ML-r²SCAN shifted to the HSE06 gap gives F6RuSr (R-3m) an Abbe value of 37.1.